Crystal  Space group  Method  Optical dielectric constant
trigonal Hg₂ZnO₃  P3̄m1  ML-r²SCAN0  5.34
trigonal Sr₃S₂O  P3̄m1  ML-HSE06  4.01